Surrogate-model predictions

At the ML-estimated r2SCAN+rVV10 level, P63/mmc Nb2GaC(0001) on R-3 Mo3Te4(11-20) shows a work of separation of 2.2 J/m².
According to ML-estimated r2SCAN+rVV10, Ag₃Sn(001) (Pmmn) covered by Co(100) (Fm3̄m) has a work of separation of 2.6 J/m².